Ba2Ti6Se13 in C2/m was studied in ML-r2SCAN+U and HSE06, where its birefringence equals 0.770.

tetragonal Sr2MgMoO6 was studied in ML-HSE06 hybrid DFT, where its birefringence equals 0.004.

Within ML-r2SCAN and r2SCAN+rVV10, trigonal BaCa2Se3 in No. 164 is found to have a birefringence of 0.016.

Within ML-r2SCAN, of the electrons alone, at long wavelengths, InAl2N3 in Cmc21 is found to have a birefringence of 0.051.

tetragonal Zn3WN4 in No. 121 was studied in ML-HSE06 hybrid DFT, where its birefringence equals 0.029.

rhombohedral Rb2KAg3As2 in No. 166 was studied in ML-r2SCAN and r2SCAN+rVV10, where its birefringence equals 0.283.

orthorhombic Sr2HgZrS5 in No. 36 was studied in ML-r2SCAN meta-GGA, where its birefringence equals 0.262.

Within ML-HSE06 hybrid DFT, monoclinic Na2Ni3(VO4)2(OH)2 in No. 12 is found to have a birefringence of 0.053.

rhombohedral Mg4Nb2WO12 in No. 148 was studied in ML-r2SCAN, of the electrons alone, at long wavelengths, where its birefringence equals 0.054.

Within ML-HSE06 hybrid DFT, tetragonal BaHI in No. 129 is found to have a birefringence of 0.008.

triclinic CsSn2N7O6 in No. 2 was studied in ML-r2SCAN meta-GGA, where its birefringence equals 0.214.

Within ML-r2SCAN meta-GGA, tetragonal InSb4F13 in No. 82 is found to have a birefringence of 0.022.

Within ML-HSE06, on the structure from r2SCAN+U, of the electrons alone, at long wavelengths, K2MnV2O7 in P-421m is found to have a birefringence of 0.075.

rhombohedral Ta3BiP6O24 in No. 146 was studied in ML-r2SCAN meta-GGA, where its birefringence equals 0.023.

rhombohedral Mg3SiO5 in No. 160 was studied in ML-r2SCAN meta-GGA, where its birefringence equals 0.007.

orthorhombic Tl2MnS2 in No. 72 was studied in ML-r2SCAN+rVV10 and HSE06, where its birefringence equals 0.213.